Learned estimates of DFT results (not first-principles results)

Zn<sub>4</sub>RuSc<sub>5</sub> in P4/mmm, No. 123 by ML-PBEsol → B<sub>0</sub> 94 GPa
Sr2DyNbO6 in P21/c, Y on Dy's site, in the growth that favours it most by ML-r2SCAN with HSE06 band edges (remark: further charges may be stable) → formation energy with the Fermi level at midgap -0.05 eV